Surrogate-model predictions

Crystal, Space group, Case, Theory, Remark, Result
monoclinic ZrO2, -, aluminum at a zirconium site paired with indium replacing a zirconium atom, ML-HSE06, -, binding energy for all-neutral constituents 1.53 eV
HfO2, P21/c, "Ru on interstitial sites in charge state +1, monoclinic", ML-estimated r2SCAN, -, diffusion barrier 3.11 eV
alpha-quartz SiO2, P3221, 1NN complex of an extra Cr atom between lattice sites with Ge at a site normally held by Si, surrogate HSE06, shallow levels aren't counted, "+1/0 level, VBM-referenced 4.16 eV"
θ-Al2O3, -, Ga on the Al site next to substitutional Mn on the Al sublattice, surrogate HSE06, -, energy gain upon Ga_Al(0) + Mn_Al(+1) → Ga_Al–Mn_Al(+1) -0.01 eV
In2O3, -, "interstitially diffusing Mn with charge 0, bixbyite", surrogate r2SCAN, -, migration barrier 0.66 eV
wurtzite GaN, -, Mn at a Ga site beside substitutional Ag on the Ga sublattice, surrogate HSE06, -, fixed-charge binding energy (q = -2) 0.35 eV